Rough figures, taken from calculations and perturbed at random

zinc-blende SiGe (F-43m), B on Ge's site next to a vacancy of Si, an ordered alloy / approximate DFT-HSE06 / pairing energy (positive if bound) for B_Ge[−] + V_Si[−] ⇌ (B_Ge-V_Si)[2−]: -0.48 eV
aluminum nitride, Si_Al–Li_Al complex / approximate DFT-HSE06 / pairing energy (positive if bound) for Li_Al[−] + Si_Al[+] ⇌ (Li_Al-Si_Al)[0]: 0.82 eV
InGaZnO4 (P2/m), Sb migration by the interstitial mechanism, ordered crystalline, charge +5 / approximate DFT-r2SCAN (remark: In r2SCAN a form with the displaced host atom further from the guest, or the host further rearranged, lies up to 0.8 eV below the lowest compact form; The lowest form's or the saddle's largest moves, in the smaller cell and then in HSE06, add up to over 0.8 Å, so HSE06's value is less sure) / migration energy (E_m) parallel to [0 1 0]: 1.81 eV
germanium, V_Ge–S_Ge complex / approximate DFT-HSE06 / pairing energy (positive if bound) for S_Ge[0] + V_Ge[2−] ⇌ (S_Ge-V_Ge)[2−]: 2.03 eV
h-boron nitride, V_N–C_B complex / approximate DFT-HSE06 (remark: C_B–v_N can rearrange into a lower defect) / pairing energy (positive if bound) for C_B[+] + V_N[+] ⇌ (C_B-V_N)[2+]: -1.53 eV
magnesium oxide, V_Mg–Sc_Mg complex / approximate DFT-HSE06 / pairing energy (positive if bound) for Sc_Mg[+] + V_Mg[2−] ⇌ (Sc_Mg-V_Mg)[−]: 0.84 eV
alpha-Al2O3 (R-3c), interstitial H next to interstitial O / approximate DFT-HSE06 / trap level E_t − E_v (−/+): 3.07 eV
monoclinic hafnium oxide, oxygen-vacancy-assisted migration of oxygen-site fluorine, q = +1 / approximate DFT-r2SCAN / migration barrier within the (1 0 0) plane: 2.78 eV
zinc-blende GaP (F-43m), vacancy of Ga next to interstitial H / approximate DFT-HSE06 (remark: v_Ga can rearrange into a lower defect) / pairing energy (positive if bound) for V_Ga[2−] + Hᵢ[+] ⇌ (V_Ga-Hᵢ)[−]: 2.46 eV
hafnium silicate (I4₁/amd), point defect N_O / approximate DFT-HSE06 / trap level E_t − E_v (+/2+): 1.27 eV
zinc oxide, Hᵢ–V_Zn complex / approximate DFT-HSE06 / pairing energy (positive if bound) for V_Zn[2−] + Hᵢ[+] ⇌ (V_Zn-Hᵢ)[−]: 2.83 eV
silicon, As_Si–As_Si complex / approximate DFT-HSE06 / trap level E_t − E_v (0/+): 1 eV
ZnTe (F-43m), B migration by the interstitial mechanism, zinc-blende, charge -1 / approximate DFT-HSE06 / 3D migration barrier: 1.04 eV
HfZrO4 (Pc), W on Hf's site next to a vacancy of Hf, an ordered alloy / approximate DFT-HSE06 (remark: the host may rearrange around W_Hf–v_Hf(+1); W_Hf–v_Hf can rearrange into a lower defect; v_Hf(0) can rearrange into a lower defect; the host may rearrange around v_Hf(0); v_Hf can rearrange into a lower defect; a level of W_Hf–v_Hf may be missing) / pairing energy (positive if bound) for Fermi level at the host's own trapped hole's level: -0.34 eV
rhombohedral lanthanum aluminate, migration of the chlorine interstitial, q = +1 / approximate DFT-r2SCAN / 3D migration barrier: 1.87 eV
cubic yttrium oxide, N_O–Al_Y complex / approximate DFT-HSE06 / trap level E_t − E_v (2+/3+): 1.69 eV
rock-salt zirconium nitride, zirconium-vacancy-assisted migration of zirconium-site molybdenum / approximate DFT-r2SCAN (remark: The lowest form has the vacancy as far from the guest as the definition allows, so they may repel, and be kept together only by the definition) / 3D migration barrier: 3.93 eV
monoclinic zirconia (P2₁/c), Si_Zr–N_O complex / approximate DFT-HSE06 / pairing energy (positive if bound) for N_O[−] + Si_Zr[0] ⇌ (N_O-Si_Zr)[−]: 0.99 eV
bixbyite In2O3 (Ia-3), Si on In's site next to interstitial F / approximate DFT-HSE06 (remark: the host may rearrange around Si_In–F_i(+1); Si_In–F_i can rearrange into a lower defect; F_i can rearrange into a lower defect) / pairing energy (positive if bound) for Fermi level in the middle of the gap: 0.92 eV
rutile titanium dioxide, migration of the indium interstitial, q = +3 / approximate DFT-HSE06 (remark: In r2SCAN a form with the displaced host atom further from the guest, or the host further rearranged, lies up to 0.5 eV below the lowest compact form) / 3D migration barrier: 1.06 eV
4H-silicon carbide, complex of a native carbon interstitial and vanadium replacing silicon / approximate DFT-HSE06 / pairing energy (positive if bound) for vanadium_Si[0] + Cᵢ[0] ⇌ (vanadium_Si-Cᵢ)[0]: 1.77 eV
indium phosphide, Se_P–P_In complex / approximate DFT-HSE06 / pairing energy (positive if bound) for neutral pair from neutral constituents: 0.92 eV
bulk 2H-tungsten disulfide, migration of the vanadium interstitial, q = +2, unpaired electrons: 3 / approximate DFT-r2SCAN (remark: r2SCAN's barrier changed by -0.15 eV from the smaller supercell to the larger, so it may not be converged in the cell's size) / migration barrier within the (0 0 1) plane: 1.34 eV
beta-Ga2O3 (C2/m), Ca on Ga's site next to Li on Ga's site / approximate DFT-HSE06 (remark: the host may rearrange around Ca_Ga–Li_Ga(+1)) / pairing energy (positive if bound) for Ca_Ga[0] + Li_Ga[+] ⇌ (Ca_Ga-Li_Ga)[+]: 2.05 eV